README: all listed values are machine-learned estimates of what the stated method would give and should not be cited as calculations or measurements. Some random noise has been added.

The entry for one Hf atom in an interstitial position attached to a vacancy whose nearest neighbours include four Be in Ge (germanium) (remark: all defects neutral) records the ML-HSE06 interstitial-to-cluster binding energy as 1.4 eV.
In the case of F on Si's site next to interstitial Cu in zinc-blende SiGe (F-43m, an ordered alloy), the E$_{bind}$ (> 0 is attractive) for neutral pair from neutral constituents from ML-HSE06 is 2.4 eV.
Turning to gold in an interstitial position paired with scandium at the silicon position in zinc-blende Si0.5Ge0.5 (long-range-ordered alloy), the ML-HSE06 Eb (neutral pair from neutral constituents, energy released on pairing) amounts to 2.7 eV.
Entry for the (As_Ge + H_Ge) complex in Ge: ML-HSE06 E_b (positive = bound) for neutral pair from neutral constituents = 1.4 eV.
Within ML-HSE06, the full dissociation energy (cost of separating the cluster into a vacancy and individual dopants, all neutral) for a cluster of one Se and one B substituted next to a vacancy in diamond-cubic germanium comes to 2.27 eV.
Using ML-HSE06, we find that the attachment energy (one extra neutral interstitial joining a neutral cluster, positive if bound) for the complex formed when Al at an interstitial site joins a vacancy with four Zn on neighbouring lattice sites in germanium is 3.3 eV.
For Sb on Si's site next to interstitial Co in diamond cubic Si (Fd-3m), the E<sub>b</sub> (positive means attraction) for neutral pair from neutral constituents expected from ML-HSE06 is about 0.3 eV.
Here the stepwise interstitial binding energy for interstitial Ni bound to the vacancy-centred P4V cluster in diamond-cubic Ge (Fd-3m) (remark: all defects neutral) is given by ML-HSE06 as about 3.6 eV.
For a system consisting of the Fe_i defect added to the vacancy-dopant cluster In4V in diamond cubic Si (Fd-3m), the ML-HSE06 interstitial binding energy (relative to the existing neutral cluster and a distant neutral interstitial, positive if bound) is 1.75 eV.
The binding energy E_b (> 0 is attractive) for neutral defects obtained with ML-HSE06 for interstitial C next to interstitial Sc in zinc-blende SiGe (F-43m, an ordered alloy) is 1.9 eV.
